Machine-learning estimates, not calculations

{"compound": "AlInN2(010) [wurtzite (10-10)] on an YScO3(110) substrate", "method": "ML-estimated r²SCAN+rVV10", "work of separation W_sep [J/m2]": 1.67}
{"compound": "SrMg(100) on a SiS2(010) substrate", "method": "ML-estimated r²SCAN+rVV10", "remark": "this method failed a lab check: work of separation", "work of separation W_sep [J/m2]": 0.49}
{"compound": "F-43m ScNiBi(110) on Pnma LaYO3(001)", "method": "ML-estimated r²SCAN+rVV10", "work of separation W_sep [J/m2]": 2.03}
{"compound": "I4/mcm TiSb2(110) on Pm-3m NbRh3(110)", "method": "ML-estimated r²SCAN+rVV10", "work of separation W_sep [J/m2]": 3.46}
{"compound": "α-W(110) on a t-ZrO2(100) substrate", "method": "ML-estimated r²SCAN+rVV10", "remark": "this method failed a lab check: work of separation", "work of separation W_sep [J/m2]": 2.02}
{"compound": "cubic HfO2(110) on a CuBSe2(101) substrate", "method": "ML-estimated r²SCAN+rVV10", "work of separation W_sep [J/m2]": 0.97}
{"compound": "Pm-3m TiRu(100) on Fm-3m Ca(100)", "method": "ML-estimated r²SCAN+rVV10", "work of separation W_sep [J/m2]": 2.46}
{"compound": "R-3m NaInSe2(11-20) on Pnma BiF3(100)", "method": "ML-estimated r²SCAN+rVV10", "work of separation W_sep [J/m2]": 0.82}
{"compound": "RuAl(110) coating on MgO(001)", "method": "ML-estimated r²SCAN+rVV10", "remark": "this method failed a lab check: a work of adhesion's change between two substrates", "work of separation W_sep [J/m2]": 0.95}
{"compound": "Hf3Si2(100) on a NbP(103) substrate", "method": "ML-estimated r²SCAN+rVV10", "work of separation W_sep [J/m2]": 3.2}
{"compound": "V3B4(001) on a LiTl(100) substrate", "method": "ML-estimated r²SCAN+rVV10", "work of separation W_sep [J/m2]": 2.33}
{"compound": "Ga(010) coating on β-gallia-structured Al2O3(100)", "method": "ML-estimated r²SCAN+rVV10", "remark": "this method failed a lab check: a work of adhesion's change between two substrates", "work of separation W_sep [J/m2]": 0.33}
{"compound": "CuAu(101) on Si-ended Mo5Si3(110) (W5Si3 structure)", "method": "ML-estimated r²SCAN+rVV10", "remark": "this method has passed no lab check, and failed one on pairs that react", "work of separation W_sep [J/m2]": 2.55}
{"compound": "P63/mmc V2AlC(0001) on Fm-3m Ir(110)", "method": "ML-estimated r²SCAN+rVV10", "work of separation W_sep [J/m2]": 6.21}
{"compound": "C2221 Y3TaO7(110) on Fm-3m Na2O(111)", "method": "ML-estimated r²SCAN+rVV10", "work of separation W_sep [J/m2]": 1.16}
{"compound": "Ru(10-10) on a BaZnF4(010) substrate", "method": "ML-estimated r²SCAN+rVV10", "remark": "this method failed a lab check: work of separation", "work of separation W_sep [J/m2]": 0.64}
{"compound": "tetragonal BaTiO3(110) on a Si(100) substrate", "method": "ML-estimated r²SCAN+rVV10", "work of separation W_sep [J/m2]": 2.15}
{"compound": "FeAl3Si2(001) on a PbZrO3(001) substrate", "method": "ML-estimated r²SCAN+rVV10", "remark": "this method failed a lab check: work of separation", "work of separation W_sep [J/m2]": 2.16}
{"compound": "ZnGeN2(010) on a Ta2O5(110) substrate", "method": "ML-estimated r²SCAN+rVV10", "work of separation W_sep [J/m2]": 1.3}
{"compound": "ScAlCO(01-12) on a HgCdO2(11-1) substrate", "method": "ML-estimated r²SCAN+rVV10", "work of separation W_sep [J/m2]": 1.74}
{"compound": "ThSe2(100) on an AgLaOS(001) substrate", "method": "ML-estimated r²SCAN+rVV10", "work of separation W_sep [J/m2]": 0.77}
{"compound": "Pd(001) coating on MoO3(100)", "method": "ML-estimated r²SCAN+rVV10", "remark": "this method failed a lab check: a work of adhesion's change between two substrates", "work of separation W_sep [J/m2]": 0.98}
{"compound": "PtCoO2(01-12) on an Ir(111) substrate", "method": "ML-estimated r²SCAN+rVV10", "work of separation W_sep [J/m2]": 2.88}
{"compound": "Mo(100) on a CdAs2O6(10-10) substrate", "method": "ML-estimated r²SCAN+rVV10", "remark": "this method failed a lab check: work of separation", "work of separation W_sep [J/m2]": 4.36}